Rough figures, taken from calculations and perturbed at random

1. hafnia (Pca21), complex formed by a vacant O site and a vacant Hf site: approximate HSE06 hybrid DFT (remark: the host may rearrange around v_Hf–v_O(+2); a lower state of v_Hf–v_O(+2) may be missing; the host may rearrange around v_Hf–v_O(+1)) transition level above valence band (+2/+1) 1.35 eV